1. amorphous Mo0.76B0.12Hf0.06Zr0.06: ML-r2SCAN (remark: a learned potential made the glass; the modulus is about 15% above a fully relaxed glass's) Young's modulus 162 GPa
2. amorphous Si64B36 oxynitride with 40% N: ML-r2SCAN+rVV10 (remark: a learned potential made the glass) Young's modulus 104 GPa
3. amorphous Ag87Mg7Al6 oxide: ML-r2SCAN+rVV10 (remark: a learned potential made the glass) Young's modulus 64 GPa
4. amorphous HfTeOx (Hf:Te = 86:14): ML-r2SCAN+rVV10 (remark: a learned potential made the glass) Young's modulus 127 GPa
5. amorphous Ta0.62H0.38 (ρ = 2.215 g/cm³): ML-r2SCAN+rVV10 (remark: a learned potential made the glass) Young's modulus 184 GPa
6. amorphous Sr0.49W0.39P0.12O1.96: ML-r2SCAN+rVV10 (remark: a learned potential made the glass) Young's modulus 41.6 GPa
7. amorphous In0.67Se0.33: ML-r2SCAN+rVV10 (remark: a learned potential made the glass) Young's modulus 36.8 GPa
8. amorphous Hf0.41Zr0.31Ta0.15Si0.13O2.08: ML-r2SCAN+rVV10 (remark: a learned potential made the glass) Young's modulus 123 GPa
9. amorphous Si0.6Zn0.23B0.17O1.69: ML-r2SCAN+rVV10 (remark: a learned potential made the glass) Young's modulus 54 GPa
10. amorphous Al49Si46Zr5 oxynitride with 33% N: ML-r2SCAN+rVV10 (remark: a learned potential made the glass) Young's modulus 156 GPa
11. amorphous Na0.66Ta0.34O1.18: ML-r2SCAN+rVV10 (remark: a learned potential made the glass) Young's modulus 51.9 GPa
12. amorphous W0.48Ni0.33P0.19: ML-r2SCAN (remark: a learned potential made the glass; the modulus is about 15% above a fully relaxed glass's) Young's modulus 196 GPa
13. amorphous Al0.53Nb0.29Hf0.18O1.88: ML-r2SCAN+rVV10 (remark: a learned potential made the glass) Young's modulus 129 GPa
14. amorphous tantalum lanthanum gallium oxynitride (Ta0.57La0.23Ga0.2O1.531N0.359): ML-r2SCAN+rVV10 (remark: a learned potential made the glass) Young's modulus 100 GPa
15. amorphous Y0.41Ti0.37Si0.22O1.79: ML-r2SCAN+rVV10 (remark: a learned potential made the glass) Young's modulus 107 GPa
16. amorphous Zr81P19: ML-r2SCAN (remark: a learned potential made the glass; the modulus is about 15% above a fully relaxed glass's) Young's modulus 101 GPa